Surrogate-model predictions

Compound	Space group	System	Theory	Result
monoclinic HfO2	-	La on Hf's site next to interstitial O	ML-estimated HSE06	binding energy, neutral complex from neutral partners 1.09 eV
monoclinic ZrO2	-	single N atom replacing O adjacent to Se on the O sublattice	surrogate HSE06	neutral-state association energy 0.56 eV
wurtzite AlN	P63mc	As on N's site next to a vacancy of Al	estimated HSE06	charge-conserving binding energy for As_N(0) + v_Al(-3) → As_N–v_Al(-3) 1.55 eV
wurtzite GaN	-	C interstitial and W at a site normally held by Ga on neighbouring sites	ML-predicted HSE06	pair binding energy at total charge +3 0.11 eV
bixbyite In2O3	Ia-3	O at an interstitial site paired with one As atom in place of a host In atom at nearest-neighbour distance	ML-HSE06	binding energy for all-neutral constituents 1.89 eV
rutile SnO2	-	substitutional In on the Sn sublattice beside Ca on the Sn site	ML-estimated HSE06	complex binding energy, Ca_Sn(0) + In_Sn(0) → Ca_Sn–In_Sn(0) 0.95 eV
beta-Ga2O3	-	substitutional Ba on the Ga sublattice next to Mo in place of one Ga atom	surrogate HSE06	binding energy associated with Ba_Ga(0) + Mo_Ga(+3) → Ba_Ga–Mo_Ga(+3) 0.25 eV
4H-carborundum	-	antisite carbon on the silicon sublattice neighboring a vanadium atom occupying a carbon lattice site	surrogate HSE06 hybrid DFT	complex binding energy (positive means attraction) for $\mathrm{C_{Si}}^{×}$ + $\mathrm{vanadium_{C}}^{×}$ -> ($\mathrm{C_{Si}}$-$\mathrm{vanadium_{C}}$)$^{×}$ 2.1 eV
zinc-blende GaP	-	Al at a site normally held by Ga paired with the Cd-on-Ga substitution at nearest-neighbour distance	estimated HSE06	binding energy (positive if they attract) (between neutral defects) 0.04 eV
bulk hexagonal BN	-	missing nitrogen atom beside fluorine replacing a nitrogen atom	estimated HSE06	binding energy (positive if they attract) (Fermi level at the valence band's top) -1.85 eV
2H-MoS2	P63/mmc	C_S-Ni_i complex	surrogate HSE06	binding energy of the +1 complex 0.71 eV
diamond cubic Si	Fd-3m	nearest-neighbor pair of phosphorus at a silicon site and a potassium atom occupying a silicon site	ML-HSE06	association energy for K_Si(0) + P_Si(+1) → K_Si–P_Si(+1) 1.14 eV
alpha-Al2O3	R-3c	complex of the oxygen vacancy and an extra, interstitial potassium atom	ML-predicted HSE06	energy gain upon v_O(0) + K_i(-1) → v_O–K_i(-1) 2.62 eV
rutile GeO2	-	Te_O-Mn_i complex	surrogate HSE06	energy lowering upon pairing, Te_O(0) + Mn_i(0) → Te_O–Mn_i(0) 0.36 eV
zinc-blende GaAs	F-43m	Cu at a site normally held by Ga with the Re_Ga substitutional defect as its nearest neighbour	ML-estimated HSE06	binding energy at E_F = mid-gap 0.64 eV
C	Fd-3m	Be_C-N_i complex	estimated HSE06	binding energy (positive if they attract) (Fermi level at the valence band's top) 5.42 eV